Learned estimates of DFT results for materials that may not exist.

formula & functional & remark & result \\
\hline
amorphous Si54Sc24Ti22 oxide & ML-DFT-HSE06 & a learned potential made the glass & predicted gap with tail states 4.63 eV \\
a-S21Sb5Se74 & ML-r2SCAN+D3 & a learned potential made the glass & predicted gap without tail states 1.60 eV \\
a-SiO2-Ta2O5-La2O3 (27.5 mol% Ta2O5 and 13.4 mol% La2O3, balance SiO2) & ML-DFT-r2SCAN & a learned potential made the glass & predicted gap with tail states 3.99 eV \\
amorphous Sb51Ti49 oxynitride with 24% N & ML-DFT-r2SCAN & a learned potential made the glass & predicted gap with tail states 2.02 eV \\
a-MgO-Al2O3-Ta2O5 (25.3 mol% Al2O3 and 11.6 mol% Ta2O5, balance MgO) & ML-DFT-r2SCAN & a learned potential made the glass & predicted gap with tail states 3.99 eV \\
a-As28Ga13Ge52Se7 & ML-DFT-HSE06 & a learned potential made the glass & predicted gap without tail states 1.66 eV \\
a-Si0.83Ta0.09Al0.08O2.005 & ML-DFT-r2SCAN & a learned potential made the glass & predicted gap with tail states 4.20 eV \\
amorphous Al85Sr8Si7 oxide & ML-DFT-HSE06 & a learned potential made the glass & predicted gap with tail states 5.20 eV \\
amorphous As52La48 oxynitride with 12% N & ML-DFT-HSE06 & a learned potential made the glass & predicted gap with tail states 4.21 eV \\
a-Al0.57Ta0.43OxNy (N/(N+O) = 0.17) & ML-DFT-HSE06 & a learned potential made the glass & predicted gap with tail states 3.91 eV \\
amorphous S67Mg24Ta9 oxide & ML-DFT-r2SCAN & a learned potential made the glass & predicted gap with tail states 3.81 eV \\
amorphous Sb62Y38 oxide & ML-DFT-HSE06 & a learned potential made the glass & predicted gap with tail states 3.95 eV \\
a-Al0.46Ge0.43Mg0.06Ti0.05OxNy (N/(N+O) = 0.3) & ML-DFT-HSE06 & a learned potential made the glass & predicted gap with tail states 3.66 eV \\
amorphous Sb31As29S40 & ML-r2SCAN+D3 & a learned potential made the glass & predicted gap without tail states 1.50 eV \\
a-GeO2-Al2O3-MgO-Ta2O5 (30.7 mol% MgO, 17.8 mol% Al2O3 and 4.9 mol% Ta2O5, balance GeO2) & ML-DFT-r2SCAN & a learned potential made the glass & predicted gap with tail states 3.76 eV \\
a-La0.55Ta0.25Si0.2OxNy (N/(N+O) = 0.28) & ML-DFT-r2SCAN & a learned potential made the glass & predicted gap with tail states 3.10 eV \\